Approximate values: calculated results with some random noise added.

The E_seg (relative to bulk GaAs) for Sn substituting for Ga or In at the In₀.₂₅Ga₀.₇₅As/GaAs(001) interface (1.56×10¹⁴ per cm²), according to approximate HSE06, is about -0.13 eV.
For Be on the Ga site neighboring Ge on the Ga site in wurtzite GaN, we find the approximate HSE06 pairing energy (Be_Ga (q = -1) + Ge_Ga (q = +1) → (Be_Ga–Ge_Ga) (q = 0), positive = bound) to be about 0.22 eV.
Here the intergranular segregation free energy for sodium in aluminum at 400 K is given by approximate r2SCAN as about -0.9 eV.
Checked the approximate HSE06 energy change on moving from the main interface site to an interstitial site in the interface for the Cu interstitial at the interface between Ge and the Si(110) substrate (1.59×10¹⁴ per cm²) (remark: another sort of site lies lower) and got 0.02 eV.
For the E_seg at the most stable site of potassium in molybdenum at 400 K, approximate r2SCAN yields -2.73 eV.
This section concerns Sc in W at 550 K, whose E_seg at the most stable site in approximate r2SCAN is about -0.8 eV.
The value we adopt for the approximate HSE06 energy of the highest-lying transition state in which the impurity atom moves of migration of the Be_Zn–V_Zn pair in ZnSe (F4̄3m, #216, zinc-blende, 2- charge state) is about 1.86 eV.
